W3Ir on top of a-SiO2 / ML-DFT (r2SCAN) (remark: a learned potential made the glass) / work per unit area to separate the interface without relaxation 1.58 J m⁻²